ML-r2SCAN+rVV10 predicts that cubic CoSi2(110) on top of cubic TlBr(100) has a shortest distance across of 2.77 Å.
ML-r2SCAN+rVV10 gives cubic NdB6(111) on top of hexagonal WS2(0001) a shortest distance across of 2.85 Å.